Values estimated by a neural network for real and hypothetical materials (not first-principles results).

Calculations on Sb9Se3N7 (P21/c) with ML-r2SCAN+rVV10 yield an average electron effective mass of 0.5 m0.

Calculations on K3Sc3NpTe8 (R-3m) with ML-DFT-HSE06 yield an estimated band gap of 1.4 eV.

With ML-DFT-r2SCAN, we obtain for Ba3PbCl8 (Pm) an average electron effective mass of 1.5 m0.

Calculations on Be in Al at 850 K with ML-DFT-r2SCAN yield a grain boundary segregation free energy of -0.4 eV.

Calculations on Cu2TiF6 (P42/mnm) with ML-DFT-HSE06 yield an estimated band gap of 1.7 eV.

Calculations on (ClO2)Rh4Ge4OF27 (Cmmm) with ML-DFT-HSE06 yield an estimated band gap of 1.5 eV.

Calculations on Li2BeNi4C3 (I4/mmm) with ML-DFT-r2SCAN yield a ρ(300 K) of 17 μΩ-cm.

Calculations on MoNi2Cu (P4/mmm) with ML-DFT-r2SCAN yield an estimated band gap of 0.0 eV.